Surrogate-model predictions

Ir₂Si (001) (Pnma)/SrHg (100) (Pm3̄m) interface
functional: estimated r2SCAN+rVV10
W_sep: 2.86 J/m^2

TiSb₂ (101) (I4/mcm)/TmIn₃ (110) (Pm3̄m) interface
functional: estimated r2SCAN+rVV10
W_sep: 1.74 J/m^2

P63/mmc InGaO3(11-20) on P4/nmm SnO(001)
functional: estimated r2SCAN+rVV10
W_sep: 0.54 J/m^2

Bi (0001) (R3̄m)/WC (101̄1) (P6̄m2) interface
functional: estimated r2SCAN+rVV10
W_sep: 1.63 J/m^2